Estimates, from a fitted model

Table. ML-estimated elastic constant C11 [GPa].
NdIO: 104
Hg0.92Cd0.08S (mercury cadmium sulfide): 75
intermetallic TmSnPd: 167
cubic Al0.64Co6.32Si0.16W0.88 (Pm-3m): 275
Ag0.94Na0.06Cl (silver sodium chloride): 56
LiGdS2 (lithium gadolinium sulfide): 97
Ca2.99Mn0.01Ga1.96Al0.04Si3O12: 297
GeCl2: 25.5
CeHf3W6O26 (cerium hafnium tungsten oxide): 144
Al2CrN3 (aluminum chromium nitride): 469
F2: 6.3
K3HgAu3ICl12: 21.5
Ga3Ag3In4Te12 (gallium silver indium telluride): 49.2
HfO (hafnium oxide): 399
intermetallic YbCo3: 175
Hg0.23Ge0.77: 95